Tb0.97Dy0.03 intermetallic is known to have a room-temperature ML-estimated v_L of 2.9 km/s.